Machine-learning estimates, not calculations

When NiAs (101̄1) [P6₃/mmc]/NiTe₂ (0001) [P3̄m1] is calculated with surrogate r2SCAN+rVV10, the work of separation is 1.3 J/m².
When Ga₂Se₃ (010) [Cc]/KH (110) [Fm3̄m] is calculated with surrogate r2SCAN+rVV10, the work of separation is 1.2 J/m².
When SrPd₂ (110) [Fd3̄m]/ScSe (100) [Fm3̄m] is calculated with surrogate r2SCAN+rVV10, the work of separation is 1.7 J/m².
When LiTl (110) [Pm3̄m]/ScGe₂ (021) [Cmcm] is calculated with surrogate r2SCAN+rVV10, the work of separation is 1.4 J/m².